According to ML-DFT (r2SCAN), the (100) facet of Ti3Ni5P4 in Pm has a surface formation energy of 1.95 J/m^2.
At the ML-DFT (r2SCAN) level, the (111) facet of Sr2RhTaO6 in Fm-3m shows a surface formation energy of 1.84 J/m^2.
According to ML-DFT (r2SCAN), the (01-18) facet of Th2O3S in R-3m has a surface formation energy of 0.93 J/m^2.
At the ML-DFT (r2SCAN) level, the (301) facet of SnPd4Cu6Au2 in Cm shows a surface formation energy of 1.32 J/m^2.